{"formula": "HfScSi", "sg": "Pnma", "xc": "ML-GGA-PBEsol", "G-modulus [GPa]": 61}
{"formula": "Ta(110) on top of Al-terminated γ-LiAlO2-type LiAlO2(101)", "xc": "ML-r²SCAN+rVV10 with HSE06 band edges", "n-type Schottky barrier height [eV]": 2.64}
{"formula": "ZnSnF6", "sg": "R-3", "case": "interstitial F", "xc": "ML-HSE", "remark": "further charges may be stable", "(+/0) thermodynamic transition level above the valence band edge [eV]": 0.86}
{"formula": "IrTl on amorphous SiO2", "xc": "ML-r²SCAN", "remark": "a learned potential made the glass", "work of adhesion W_ad for rigid separation [J m⁻²]": 0.10}
{"formula": "ScZr2Ga2", "sg": "P4/mbm", "xc": "ML-r²SCAN", "bare plasma frequency ω_pl [eV]": 2.85}
{"formula": "AgGa3", "sg": "R-3m", "xc": "ML-r²SCAN", "estimated electronic band gap [eV]": 0.00}
{"formula": "Rb2TlMnS4(10-1) surface", "sg": "P21/m", "case": "from the bulk band edges", "xc": "ML-HSE", "VBM depth below vacuum [eV]": 4.65}
{"formula": "amorphous Nb–H (80 at.% Nb and 20 at.% H, density 1.896 g/cm³)", "xc": "ML-r²SCAN+rVV10", "remark": "a learned potential made the glass", "E_form [eV per atom]": 0.09}
{"formula": "CdCa3Ti8F40", "sg": "Cm", "xc": "ML-PBE0", "estimated electronic band gap [eV]": 7.27}
{"formula": "Cmce Ta3I7(001) grown on Cc Ag2GeTe3(010)", "xc": "ML-r²SCAN+rVV10", "remark": "this method failed a lab check", "work of separation per unit area [J m⁻²]": 0.14}
{"formula": "R-3m LiPb(11-20) on C2/c LuNbO4(010)", "xc": "ML-r²SCAN+rVV10 with HSE06 band edges", "remark": "this method failed a lab check", "n-type Schottky barrier height [eV]": 0.41}
{"formula": "ScTiVO4", "sg": "P41", "case": "V and Sc on each other's sites, charge: 0", "xc": "ML-r²SCAN", "energy cost of swapping two nearby atoms [eV]": 0.47}
{"formula": "I4/mmm SnF4(001) on Pnma YF3(010)", "xc": "ML-r²SCAN+rVV10", "remark": "this method failed a lab check", "work of separation per unit area [J m⁻²]": 0.30}
{"formula": "amorphous Ga0.12Ge0.4Te0.23Se0.25", "xc": "ML-r²SCAN with HSE06's shift", "remark": "a learned potential made the glass; this method failed a lab check", "estimated Tauc gap energy E_T [eV]": 0.62}
{"formula": "amorphous Ga0.17As0.24Te0.54Se0.05", "xc": "an ML model of a learned potential", "density (d) [g/cm³]": 5.23}
{"formula": "a-Ho0.9Ga0.1O1.5 on a GaSb substrate", "xc": "ML-r²SCAN with hybrid band edges", "remark": "a learned potential made the glass; this method failed a lab check; 4f levels left out", "conduction band step from GaSb to Ho0.9Ga0.1O1.5 [eV]": 1.92}
{"formula": "RaCo2(PO4)2", "sg": "R-3", "xc": "ML-r²SCAN+U", "G-modulus [GPa]": 44.7}
{"formula": "Al0.0625Ga0.9375As0.5Sb0.5/Al0.875Ga0.125As on GaAs(110)", "xc": "ML-HSE06 with spin–orbit coupling", "remark": "this method failed a lab check", "valence band step from Al0.875Ga0.125As to Al0.0625Ga0.9375As0.5Sb0.5 [eV]": 1.17}
{"formula": "amorphous HfSiLaOxNy (Hf:Si:La = 81:11:8, O:N = 44:56)", "xc": "ML-r²SCAN+rVV10", "remark": "a learned potential made the glass", "mass per unit volume [g/cm³]": 9.11}
{"formula": "BaY2O4", "sg": "Pnma", "case": "O-site Cl", "xc": "ML-HSE", "remark": "further charges may be stable", "(+/0) thermodynamic transition level above the valence band edge [eV]": 4.83}
{"formula": "NbNiAl2", "sg": "P4/mmm", "xc": "ML-r²SCAN", "G-modulus [GPa]": 91}
{"formula": "Fe(110) on top of HfO2(111) (baddeleyite type)", "xc": "ML-r²SCAN+rVV10 with HSE06 band edges", "n-type Schottky barrier height [eV]": 1.68}
{"formula": "Fr2KYF6", "sg": "Fm-3m", "xc": "ML-HSE", "ε_∞": 2.19}
{"formula": "WB/CdZnTe2(001)", "xc": "ML-r²SCAN", "interfacial energy [J m⁻²]": 1.95}
{"formula": "Pb0.5Ca0.5SnO3–LaSc0.75Al0.25O3 heterointerface, pseudomorphic on BaTiO3(001)", "xc": "an ML model of a dielectric-dependent hybrid with spin–orbit coupling", "remark": "this method failed a lab check", "conduction band step from Ca0.5Pb0.5SnO3 to LaAl0.25Sc0.75O3 [eV]": 2.14}
{"formula": "amorphous SiScOxNy (Si:Sc = 91:9, O:N = 77:23)", "xc": "ML-HSE", "remark": "a learned potential made the glass", "estimated band gap E_g including band-tail states [eV]": 4.53}
{"formula": "FrCaInF6", "sg": "Imma", "xc": "ML-r²SCAN", "E_form [eV per atom]": -3.34}
{"formula": "AgZnHgAlS4", "sg": "Pc", "case": "(010) surface", "xc": "ML-GGA-PBEsol", "VBM depth below vacuum [eV]": 6.13}
{"formula": "Na5AsS4Cl2", "sg": "Amm2", "xc": "ML-r²SCAN+rVV10", "hole mass [m_0]": 2.07}
{"formula": "β-Ga1.75In0.25O3–β-Al0.25In0.25Ga1.5O3 heterointerface, pseudomorphic on β-Al0.25Ga1.75O3(−201)", "xc": "an ML model of a dielectric-dependent hybrid with spin–orbit coupling", "remark": "this method failed a lab check", "valence band step from β-Al0.25In0.25Ga1.5O3 to β-In0.25Ga1.75O3 [eV]": 0.01}
{"formula": "RhNi2InN", "sg": "P-3m1", "case": "(10-10) surface", "xc": "ML-RPBE", "ΔE_ads(H2O) at the RPBE level [eV]": -0.22}
{"formula": "Rh3Te4S2", "sg": "C2/m", "xc": "ML-r²SCAN+rVV10", "E_form [eV per atom]": -0.45}